Estimated by a model fitted to DFT

ordered Hf₀.₅Zr₀.₅O₂ (space group Pc), complex formed by a Zn-on-Zr substitution and a W-on-Zr substitution, ordered alloy structure
functional: surrogate DFT-HSE06
binding energy (positive if they attract) (W_Zr(+2) + Zn_Zr(+2) → W_Zr–Zn_Zr(+4)): -0.07 eV

wurtzite GaN (space group P63mc), interstitial C next to interstitial Cr
functional: estimated DFT-HSE06
binding energy (positive if they attract) (between neutral defects): 2 eV

C (space group Fd3̄m), complex formed by F in an interstitial position and a substitutional Bi atom
functional: ML-estimated DFT-HSE06
binding energy (positive if they attract) (between neutral defects): 5.44 eV

cassiterite (SnO₂), complex formed by a W-on-Sn substitution and a C-on-Sn substitution
functional: ML-DFT-HSE06
binding energy (positive if they attract) (between neutral defects): 0.65 eV